Estimated by a model fitted to DFT

LiF(110) (rock salt type)/Zn(0001) interface; estimated r²SCAN+rVV10 (remark: this method failed a lab check: a work of adhesion's change between two substrates); work of separation: 0.45 J/m2
I41/amd Sn(110) on P213 RhSi(100); estimated r²SCAN+rVV10; work of separation: 1.77 J/m2
TaIr₃(111) deposited on PbO(100); estimated r²SCAN+rVV10 (remark: this method failed a lab check: work of separation); work of separation: 1.15 J/m2
FePt(001) deposited on Y₂C(0001); estimated r²SCAN+rVV10; work of separation: 3.48 J/m2
Pnma MoGe2(001) on Fm-3m Pt(110); estimated r²SCAN+rVV10; work of separation: 4.23 J/m2
TiSi₂(010) (Fddd) deposited on K₂MgH₄(001); estimated r²SCAN+rVV10 (remark: this method failed a lab check: work of separation); work of separation: 0.68 J/m2
BaPd(010) deposited on Fe(100); estimated r²SCAN+rVV10; work of separation: 1.35 J/m2
Ti-terminated Ti₂AlN(0001) (211 MAX type)/Hf(0001) interface; estimated r²SCAN+rVV10 (remark: this method has passed no lab check, and failed one on pairs that react); work of separation: 4.43 J/m2
Pa-3 CuS2(100) on F-43m SiGe(110); estimated r²SCAN+rVV10 (remark: this method failed a lab check: work of separation); work of separation: 1.28 J/m2
Bi₄Te₃(101̄4) deposited on KLaS₂(0001); estimated r²SCAN+rVV10; work of separation: 0.23 J/m2
Fm-3m YSe(100) on P4/mmm BaNb4O6(100); estimated r²SCAN+rVV10; work of separation: 2.03 J/m2
Sr(0001) deposited on BaMg₂Sb₂(0001); estimated r²SCAN+rVV10 (remark: this method failed a lab check: work of separation); work of separation: 0.9 J/m2
Pm-3m ScPt(110) on Fm-3m NaBr(110); estimated r²SCAN+rVV10 (remark: this method failed a lab check: work of separation); work of separation: 0.65 J/m2
Fm-3m CeO2(110) on Pnma NdGaO3(001); estimated r²SCAN+rVV10; work of separation: 1.84 J/m2
Ta₄AlC₃(0001) deposited on BaCu₂S₂(100); estimated r²SCAN+rVV10 (remark: this method failed a lab check: work of separation); work of separation: 3.16 J/m2
B₁₃C₂(0001) deposited on rhombohedral MoS₂(0001); estimated r²SCAN+rVV10 (remark: this method failed a lab check: work of separation); work of separation: 1.28 J/m2
NbAs(001) deposited on V₃Ge(100); estimated r²SCAN+rVV10; work of separation: 5.29 J/m2
P6/mmm LaCu2(0001) on P42/mnm TaO2(100); estimated r²SCAN+rVV10; work of separation: 1.47 J/m2
Pt₂Ge(101̄1) deposited on Ag₂BaGeS₄(001); estimated r²SCAN+rVV10 (remark: this method failed a lab check: work of separation); work of separation: 1.14 J/m2
PdAs₂(100) deposited on Pd₃Sn(100); estimated r²SCAN+rVV10; work of separation: 2.68 J/m2
Ta₄N₅(100) deposited on Ti₃AlC(100); estimated r²SCAN+rVV10; work of separation: 3.38 J/m2
Ti₂N(210) deposited on Zr(101̄1); estimated r²SCAN+rVV10; work of separation: 3.73 J/m2
C2/m Nb6C5(110) on Pm-3m NdCd(100); estimated r²SCAN+rVV10; work of separation: 3.2 J/m2
Pm-3m SrMg(110) on I-42d CuInSe2(110); estimated r²SCAN+rVV10 (remark: this method failed a lab check: work of separation); work of separation: 1.65 J/m2
YRh₂(110) deposited on VH₂(111); estimated r²SCAN+rVV10; work of separation: 2.82 J/m2
Pm-3n W(110) on I-42d AgInS2(110); estimated r²SCAN+rVV10 (remark: this method failed a lab check: work of separation); work of separation: 2.8 J/m2
Ta₂C(0001) deposited on LaCuO₃(112̄0); estimated r²SCAN+rVV10; work of separation: 5.74 J/m2
Ni₂B(101) deposited on La₂O₂S(011̄1); estimated r²SCAN+rVV10 (remark: this method failed a lab check: work of separation); work of separation: 1.8 J/m2
Ta(110) deposited on CuInO₂(112̄0); estimated r²SCAN+rVV10 (remark: this method failed a lab check: work of separation); work of separation: 3.44 J/m2
P63mc GaN(11-20) on R-3m Ba3V2O8(0001); estimated r²SCAN+rVV10; work of separation: 0.69 J/m2
Ir₃Ge₇(110) deposited on CaPtO₃(110); estimated r²SCAN+rVV10 (remark: this method failed a lab check: work of separation); work of separation: 2.72 J/m2
ZnGeAs₂(110) deposited on Na₂O(110); estimated r²SCAN+rVV10; work of separation: 1.35 J/m2